Estimated by a model fitted to DFT

Formula & Symmetry & System & Theory & Remark & Result \\
\hline
polar orthorhombic HfO2 & Pca2_1, no. 29 & S–Se defect pair (S_O–Se_O) & ML-estimated HSE06 hybrid DFT & - & pair binding energy for neutral pair from neutral constituents (energy cost of separating the pair) 0.44 eV \\
anatase TiO2 & - & migration of the Co interstitial, neutral charge state & surrogate HSE06 hybrid DFT & - & migration barrier 0.8 eV \\
sinoite (Si2N2O) & - & Cl–Ga defect pair (Cl_O–Ga_O) & ML-HSE06 hybrid DFT & - & pair binding energy for Cl_O^{+} + Ga_O^{+} -> (Cl_O-Ga_O)^{2+} (energy cost of separating the pair) -0.06 eV \\
rutile GeO2 & - & migration of the As interstitial, 5+ charge state & ML-predicted HSE06 hybrid DFT & - & migration barrier 1.27 eV \\
wurtzite GaN & P63mc & In on Ga's site next to a vacancy of Ga & surrogate HSE06 hybrid DFT & shallow levels aren't counted & (+/0) CTL above the VBM 0.69 eV \\
zinc-blende GaAs & F-43m & Cu on Ga's site next to interstitial Ni & ML-predicted HSE06 hybrid DFT & - & pair binding energy for neutral pair from neutral constituents (energy cost of separating the pair) 1.25 eV \\
diamond cubic Si & - & H–Si defect pair (H_i–Si_i) & ML-predicted HSE06 hybrid DFT & - & pair binding energy for H_i^{+} + Si_i^{0} -> (H_i-Si_i)^{+} (energy cost of separating the pair) 2.53 eV \\
monoclinic ZrO2 & - & vacancy–F defect pair (V_O–F_i) & ML-estimated HSE06 hybrid DFT & - & pair binding energy for V_O^{2+} + F_i^{0} -> (V_O-F_i)^{2+} (energy cost of separating the pair) 0.87 eV \\
4H-SiC & - & vanadium substitutional on Si neighboring a Cu interstitial defect & surrogate HSE06 hybrid DFT & - & pair binding energy for vanadium_Si^{-} + Cu_i^{-} -> (vanadium_Si-Cu_i)^{2-} (energy cost of separating the pair) 0.51 eV \\
ZnS & F-43m & Nb migration by the vacancy mechanism, zinc-blende, on Zn's site, paired with a vacancy of Zn, charge -2 & ML-estimated HSE06 hybrid DFT & - & migration barrier 1.61 eV \\
theta-Al2O3 & - & P–C defect pair (P_O–C_i) & ML-predicted HSE06 hybrid DFT & shallow levels aren't counted & (2+/+) CTL below the CBM 4.66 eV \\
CaF2 & Fm-3m & Hf on Ca's site next to interstitial Li & ML-HSE06 hybrid DFT & shallow levels aren't counted & (2+/+) CTL above the VBM 7.27 eV \\
CuAu-I ordered In0.5Ga0.5As & P-4m2, no. 115 & vacancy–F defect pair (V_In–F_i), an ordered alloy & estimated HSE06 hybrid DFT & - & pair binding energy for V_In^{-} + F_i^{-} -> (V_In-F_i)^{2-} (energy cost of separating the pair) 0.71 eV \\
2H-WSe2 & - & P–Sn defect pair (P_Se–Sn_W) & ML-HSE06 hybrid DFT & - & pair binding energy for neutral pair from neutral constituents (energy cost of separating the pair) 0.21 eV \\
MgO & Fm-3m & Ag on Mg's site next to Li on Mg's site & ML-predicted HSE06 hybrid DFT & - & pair binding energy for Ag_Mg^{-} + Li_Mg^{-} -> (Ag_Mg-Li_Mg)^{2-} (energy cost of separating the pair) -0.34 eV \\
zinc-blende GaP & - & migration of the Mo interstitial, 2+ charge state & ML-HSE06 hybrid DFT & - & migration barrier 1.39 eV \\